ML-r2SCAN+rVV10 predicts that Bi (01-12)/1L MoSi2N4 has a unrelaxed work of separation of 0.29 J/m².
ML-DFT (r2SCAN) predicts that amorphous B68Ge23Nb9 oxide (remark: a learned potential made the glass) has a static dielectric constant of 4.86.
ML-r2SCAN+rVV10 gives GaGeTeSe glass (atomic ratio Ga:Ge:Te:Se = 21:16:49:14) (remark: a learned potential made the glass) a formation energy of -0.19 eV/atom.
ML-r2SCAN+U predicts that ZrMn5Tl2Co3O20 in P-1 has a hole mass of 6.2 m_e.
ML-DFT (r2SCAN) gives ordered In1.5Ga0.5O3 in R3 an estimated band gap of 2.04 eV.
ML-DFT (r2SCAN) gives NbON in P2_1/c an electronic permittivity of 9.4.
ML-DFT (r2SCAN) predicts that the (0001) facet of TmNb3MoS8 in P6_3/mmc (remark: 4f levels left out) has an ionization potential of 2.73 eV.
ML-DFT (r2SCAN) predicts that KTaS4 in P3_1 has a mean electron effective mass of 1.84 electron masses.